According to ML-DFT (r2SCAN), a neutral Ti vacancy in Ti2Rh3Al in P-3m1 (Ti-rich) has a defect formation energy of 1.43 eV.

At the ML-DFT (r2SCAN) level, Co₆₆W₂₅Ti₉ metallic glass (remark: a learned potential made the glass; the modulus is about 15% above a fully relaxed glass's) shows a Young's modulus of 177 GPa.

At the ML-DFT (r2SCAN) level, the (001) surface of InAgSe4 in P21/m (from the bulk band edges) shows an ionization potential of 5.01 eV.

At the ML model of a dielectric-dependent hybrid + spin-orbit coupling level, the lanthanum scandate/lead metastannate interface on KTaO₃(001) (remark: this method failed a lab check) shows a hole barrier from the first layer into the second of -0.50 eV.